Estimates, from a fitted model

# ML-estimated average volume per atom [Å³]; ML-estimated Young's modulus [GPa]
Al2BaN2O3Si (space group P2_12_12_1): 12.98 167
CrCsO8S2: 14.67 57
Sc2P: 19.30 148
Ba3Ir2KO9: 15.38 83
Cd2Er: 23.5 85
NaO10P3Zn2: 12.11 85
Y3Se4O12F: 15.71 65
CdH8Cl2N4: 10.24 29.6
Gd0.85Ce0.15: 33.4 50
ClN3Pr6Se4: 23.5 86
PdSe3Sn: 24.8 34.0
F8IS2Sb: 19.15 13.9
K2ZnP3.7As0.3H8O16: 11.59 40.4
Bi2Pd0.85Cu0.15O4: 15.34 62
Cl20Fe2Se2W: 27.1 16.0
AlLa2: 30.4 54